Mg2Ir5GeB2 (P4/mbm), Ge and Mg on each other's sites, charge: 0 by ML-DFT-r2SCAN -> formation energy of a close antisite pair 2.05 eV
monoclinic Mg3Zr3CuSiNi (Cm, #8), Mg and Cu on each other's sites, charge: 0 by ML-DFT-r2SCAN -> formation energy of a close antisite pair 0.77 eV
TiIr3O8 (Immm), Ir and Ti on each other's sites, charge: 0 by ML-DFT-r2SCAN -> formation energy of a close antisite pair -0.16 eV
hexagonal aluminum monotelluride (AlTe) (P6_3/mmc, #194), Al and Te on each other's sites, charge: 0 by ML-r2SCAN+rVV10 -> formation energy of a close antisite pair 3.76 eV
CaBi2S4 (Pnma), Ca and Bi on each other's sites, charge: 0 by ML-DFT-r2SCAN -> formation energy of a close antisite pair 0.45 eV
hexagonal Hf6PtAl2 (P-62m, #189), Al and Pt on each other's sites, charge: 0 by ML-DFT-r2SCAN -> formation energy of a close antisite pair 1.11 eV
MgCdSe2 (R3m), Cd and Mg on each other's sites, charge: 0 by ML-DFT-r2SCAN -> formation energy of a close antisite pair -0.03 eV
tetragonal La4CoAu3 (P4/mmm, #123), Co and Au on each other's sites, charge: 0 by ML-DFT-r2SCAN -> formation energy of a close antisite pair 0.08 eV